Surrogate-model predictions

ML-estimated HSE06 gives a Fe atom occupying an Al site paired with an extra, interstitial Ni atom in sapphire (Al2O3) a complex binding energy, Fe_Al(+1) + Ni_i(+2) → Fe_Al–Ni_i(+3) of -0.09 eV.
ML-predicted HSE06 gives a nearest-neighbor pair of a Be atom at an interstitial site and a Pt atom occupying a C site in 4H-SiC (remark: shallow levels aren't counted) a ε(+3/+2) referenced to the valence band edge of 0.16 eV.
ML-predicted r2SCAN gives vacancy-assisted P on O sites (with V_O) in the -1 charge state in monoclinic HfO2 a hopping barrier for long-range diffusion of 3.12 eV.
ML-HSE06 gives an yttrium atom occupying a zirconium site paired with interstitial iron in monoclinic ZrO2 (remark: shallow levels aren't counted) a location of ε(-1/-2) above the valence band edge of 5.17 eV.